{"formula": "monoclinic BiCdO2I", "sg": "#11", "xc": "ML-r2SCAN and r2SCAN+rVV10", "refractive index": 2.29}
{"formula": "tetragonal SrPdCu5P2", "sg": "#123", "xc": "ML-r2SCAN", "elastic constant (C44) [GPa]": 46.8}
{"formula": "orthorhombic SrMn2Fe(PO4)3", "sg": "#74", "xc": "ML-r2SCAN+U shifted to the HSE06 gap", "efficiency of an ideal solar cell 0.5 μm thick by direct absorption [%]": 21.7}
{"formula": "orthorhombic AgZn2F8", "sg": "#23", "xc": "ML-r2SCAN shifted to the HSE06 gap", "refractive index at 589 nm (along c)": 2.43}
{"formula": "monoclinic CuTe(AsO4)2", "sg": "#11", "xc": "ML-r2SCAN", "electron density of states mass [m_e]": 10.9}
{"formula": "triclinic Ge12H11ClO4", "sg": "#2", "xc": "ML-HSE06", "estimated least direct gap [eV]": 2.77}
{"formula": "triclinic C15H12N4O", "sg": "#2", "xc": "ML-r2SCAN+rVV10", "volume [Å³ per atom]": 9.32}
{"formula": "monoclinic Hf5O9", "sg": "#12", "xc": "ML-r2SCAN+U", "estimated gap slope with log volume [eV]": 1.23}